# Estimates from a network trained on simulations for possibly hypothetical materials

With ML-HSE06 + SOC, we obtain for the GaAs1−xPx (x = 0.625)–ZnSe1−xTex (x = 0.3125) heterointerface on GaAs(001) (remark: this method failed a lab check) a CBO (ZnSe0.6875Te0.3125 relative to GaAs0.375P0.625) of -0.03 eV. Calculations on the InxGa1−xAs (x = 0.75)–AlxGa1−xSb (x = 0.125) heterointerface on InP(001) with ML-HSE06 + SOC (remark: this method failed a lab check) yield a CBO (Al0.125Ga0.875Sb relative to In0.75Ga0.25As) of 1.00 eV. Calculations on the GaAs1−xPx (x = 0.1875)–Al0.0625Ga0.9375P0.9375Sb0.0625 heterointerface on InP(001) with ML-HSE06 + SOC (remark: this method failed a lab check) yield a CBO (Al0.0625Ga0.9375P0.9375Sb0.0625 relative to GaAs0.8125P0.1875) of 0.06 eV. With ML-HSE06 + SOC, we obtain for the GaAs1−xPx (x = 0.5625)–AlAs1−xPx (x = 0.6875) heterointerface on GaAs(110) (remark: this method failed a lab check) a CBO (AlAs0.3125P0.6875 relative to GaAs0.4375P0.5625) of -0.30 eV. Calculations on the In0.6875Ga0.3125As0.0625P0.75Sb0.1875–CdS heterointerface on ZnTe(110) with ML-HSE06 + SOC (remark: this method failed a lab check) yield a CBO (CdS relative to In0.6875Ga0.3125As0.0625P0.75Sb0.1875) of 0.01 eV. With ML-HSE06 + SOC, we obtain for In0.5Ga0.5As/In0.5625Al0.4375As on GaSb(001) (remark: this method failed a lab check) a CBO (In0.5625Al0.4375As relative to In0.5Ga0.5As) of 0.46 eV. With ML-HSE06 + SOC, we obtain for the InAs1−xPx (x = 0.75)–AlAs1−xSbx (x = 0.9375) heterointerface on Al0.3125Ga0.6875Sb(001) (remark: this method failed a lab check) a CBO (AlAs0.0625Sb0.9375 relative to InAs0.25P0.75) of 1.08 eV. With ML-HSE06 + SOC, we obtain for the InAs1−xPx (x = 0.8125)–In0.1875Al0.75Ga0.0625As0.6875P0.3125 heterointerface on InP(001) (remark: this method failed a lab check) a CBO (In0.1875Al0.75Ga0.0625As0.6875P0.3125 relative to InAs0.1875P0.8125) of 0.44 eV. Calculations on the In0.3125Al0.6875As0.875P0.125–In0.4375Al0.375Ga0.1875As heterointerface on In0.25Al0.75As(001) with ML-HSE06 + SOC (remark: this method failed a lab check) yield a CBO (In0.4375Al0.375Ga0.1875As relative to In0.3125Al0.6875As0.875P0.125) of -0.40 eV. With ML-HSE06 + SOC, we obtain for the In0.1875Al0.3125Ga0.5As–Si1−xGex (x = 0.75) heterointerface on Si0.5Ge0.5(110) (remark: this method failed a lab check) a CBO (Si0.25Ge0.75 relative to In0.1875Al0.3125Ga0.5As) of -0.09 eV. With ML-HSE06 + SOC, we obtain for the In0.5625Ga0.4375As0.0625P0.9375–In0.875Ga0.125As0.8125P0.1875 heterointerface on GaP(110) (remark: this method failed a lab check) a CBO (In0.875Ga0.125As0.8125P0.1875 relative to In0.5625Ga0.4375As0.0625P0.9375) of -0.53 eV. With ML-HSE06 + SOC, we obtain for the In0.75Ga0.25As0.8125P0.1875–AlAs1−xSbx (x = 0.875) heterointerface on InP(110) (remark: this method failed a lab check) a CBO (AlAs0.125Sb0.875 relative to In0.75Ga0.25As0.8125P0.1875) of 0.75 eV. With ML-HSE06 + SOC, we obtain for the InxAl1−xP (x = 0.3125)–AlAs1−xPx (x = 0.375) heterointerface on Ge(110) (remark: this method failed a lab check) a CBO (AlAs0.625P0.375 relative to In0.3125Al0.6875P) of -0.04 eV. Calculations on Si0.09375Ge0.90625/In0.125Al0.875As0.625P0.375 on Ge(110) with ML-HSE06 + SOC (remark: this method failed a lab check) yield a CBO (In0.125Al0.875As0.625P0.375 relative to Si0.09375Ge0.90625) of 0.01 eV. Calculations on In0.5Ga0.5As0.8125P0.1875/Zn0.875Mg0.125S0.125Se0.875 on In0.1875Al0.1875Ga0.625As(110) with ML-HSE06 + SOC (remark: this method failed a lab check) yield a CBO (Zn0.875Mg0.125S0.125Se0.875 relative to In0.5Ga0.5As0.8125P0.1875) of 0.29 eV. Calculations on the Si1−xGex (x = 0.875)–Si1−xSnx (x = 0.03125) heterointerface on InP(001) with ML-HSE06 + SOC (remark: this method failed a lab check) yield a CBO (Si0.96875Sn0.03125 relative to Si0.125Ge0.875) of -0.41 eV. With ML-HSE06 + SOC, we obtain for the In0.5625Al0.25Ga0.1875As–GaAs1−xSbx (x = 0.5625) heterointerface on GaSb(001) (remark: this method failed a lab check) a CBO (GaAs0.4375Sb0.5625 relative to In0.5625Al0.25Ga0.1875As) of 0.16 eV. Calculations on In0.125Ga0.875As0.8125Sb0.1875/In0.4375Al0.5625As0.9375Sb0.0625 on InP(110) with ML-HSE06 + SOC (remark: this method failed a lab check) yield a CBO (In0.4375Al0.5625As0.9375Sb0.0625 relative to In0.125Ga0.875As0.8125Sb0.1875) of 0.45 eV. Calculations on the InxGa1−xAs (x = 0.375)–In0.5Al0.4375Ga0.0625As0.875Sb0.125 heterointerface on InP(001) with ML-HSE06 + SOC (remark: this method failed a lab check) yield a CBO (In0.5Al0.4375Ga0.0625As0.875Sb0.125 relative to In0.375Ga0.625As) of 0.41 eV. Calculations on InP/In0.625Ga0.375As on In0.3125Ga0.6875Sb(001) with ML-HSE06 + SOC (remark: this method failed a lab check) yield a CBO (In0.625Ga0.375As relative to InP) of -0.43 eV. With ML-HSE06 + SOC, we obtain for the InxGa1−xAs (x = 0.5625)–In0.4375Al0.1875Ga0.375As heterointerface on GaAs(001) (remark: this method failed a lab check) a CBO (In0.4375Al0.1875Ga0.375As relative to In0.5625Ga0.4375As) of 0.25 eV. With ML-HSE06 + SOC, we obtain for Al0.875Ga0.125As/In0.375Al0.625Sb on GaAs(001) (remark: this method failed a lab check) a CBO (In0.375Al0.625Sb relative to Al0.875Ga0.125As) of -0.19 eV. With ML-HSE06 + SOC, we obtain for the InxAl1−xN (x = 0.25)–CdxZn1−xO (x = 0.25) heterointerface on Cd0.125Zn0.875O(0001) (remark: this method failed a lab check) a CBO (Cd0.25Zn0.75O relative to In0.25Al0.75N) of -1.00 eV. Calculations on Si0.1875Ge0.8125/Al0.0625Ga0.9375As on Si0.0625Ge0.9375(001) with ML-HSE06 + SOC (remark: this method failed a lab check) yield a CBO (Al0.0625Ga0.9375As relative to Si0.1875Ge0.8125) of -0.02 eV. Calculations on In0.6875Ga0.3125As0.5P0.5/GaAs0.1875P0.8125 on ZnS(110) with ML-HSE06 + SOC (remark: this method failed a lab check) yield a CBO (GaAs0.1875P0.8125 relative to In0.6875Ga0.3125As0.5P0.5) of 0.64 eV. With ML-HSE06 + SOC, we obtain for the GaP–ZnxMg1−xS (x = 0.375) heterointerface on GaAs(110) (remark: this method failed a lab check) a CBO (Zn0.375Mg0.625S relative to GaP) of 0.17 eV. Calculations on GaAs0.125P0.875/Hg0.3125Mg0.6875S on ZnSe(001) with ML-HSE06 + SOC (remark: this method failed a lab check) yield a CBO (Hg0.3125Mg0.6875S relative to GaAs0.125P0.875) of -0.47 eV. Calculations on the ZnS1−xTex (x = 0.5625)–Cd0.1875Mg0.8125S0.4375Se0.5625 heterointerface on GaAs(110) with ML-HSE06 + SOC (remark: this method failed a lab check) yield a CBO (Cd0.1875Mg0.8125S0.4375Se0.5625 relative to ZnS0.4375Te0.5625) of -0.20 eV. With ML-HSE06 + SOC, we obtain for the Al0.3125Ga0.6875P0.6875Sb0.3125–InxAl1−xAs (x = 0.625) heterointerface on AlAs0.55Sb0.45(001) (remark: this method failed a lab check) a CBO (In0.625Al0.375As relative to Al0.3125Ga0.6875P0.6875Sb0.3125) of -0.25 eV. Calculations on the MgS–Al0.5625Ga0.4375As0.375Sb0.625 heterointerface on GaAs(001) with ML-HSE06 + SOC (remark: this method failed a lab check) yield a CBO (Al0.5625Ga0.4375As0.375Sb0.625 relative to MgS) of -0.19 eV. Calculations on the MgS1−xTex (x = 0.0625)–AlxGa1−xAs (x = 0.375) heterointerface on GaAs0.75Sb0.25(001) with ML-HSE06 + SOC (remark: this method failed a lab check) yield a CBO (Al0.375Ga0.625As relative to MgS0.9375Te0.0625) of -0.28 eV. With ML-HSE06 + SOC, we obtain for the MgS1−xTex (x = 0.5)–GaSb heterointerface on GaSb(001) (remark: this method failed a lab check) a CBO (GaSb relative to MgS0.5Te0.5) of -0.57 eV.